Surrogate-model predictions

Task: estimate the ML-HSE06 result for Al on Mo's site next to Ca on Mo's site in 2H-MoS2 (remark: shallow levels aren't counted).
Answer: transition level above valence band (-1/-2) 0.57 eV

Q: What does surrogate HSE06 give for the Li_Hf-Co_i complex in monoclinic HfO2 (P21/c) (remark: shallow levels aren't counted)?
A: The transition level above valence band (-1/-2) is 3.74 eV.